Machine-learning estimates, not calculations

crystal; method; remark; W_sep [J/m2]
tetragonal Ni₂B(101)/tetragonal RbAlF₄(100); ML-r2SCAN+rVV10; this method failed a lab check: work of separation; 0.7
orthorhombic Pd₂B(110)/ZrSi2-type HfGe₂(001); ML-r2SCAN+rVV10; -; 2.3
tetragonal Y₂BiO₂(103)/cubic RbI(100); ML-r2SCAN+rVV10; this method failed a lab check: work of separation; 0.3
P21212 Pd7Se4(110) on Fm-3m Rb2Te(111); ML-r2SCAN+rVV10; this method failed a lab check: work of separation; 0.7
Rh(001) on a FeB-type TiSi(001) substrate; ML-r2SCAN+rVV10; this method has passed no lab check, and failed one on pairs that react; 4.8
cubic Nb₃Pt(100)/trigonal Ti₃O(101̄1); ML-r2SCAN+rVV10; -; 4.4
tetragonal HfH₂(101)/tetragonal BiOBr(001); ML-r2SCAN+rVV10; this method failed a lab check: work of separation; 0.5
rhombohedral RbTbS₂(101̄4)/tetragonal Sm₂O₂Te(103); ML-r2SCAN+rVV10; -; 0.9
cubic antiperovskite Ca₃PN(100)/cubic CaTe(100); ML-r2SCAN+rVV10; -; 1
hexagonal Nb₃Se₄(101̄0)/hexagonal LiPd(101̄0); ML-r2SCAN+rVV10; -; 1.7
cubic TiNiSn(110)/antiperovskite K₃AuO(110); ML-r2SCAN+rVV10; -; 1.5
hexagonal Ti₅Si₃(0001)/trigonal Ag₂BaS₂(0001); ML-r2SCAN+rVV10; this method failed a lab check: work of separation; 2.5